Properties predicted by machine learning for possibly hypothetical materials:

Calculations on the C13H17FO2 (20-1) surface (space group No. 5) with ML-r2SCAN+rVV10 yield a specific surface energy of 0.10 J/m2.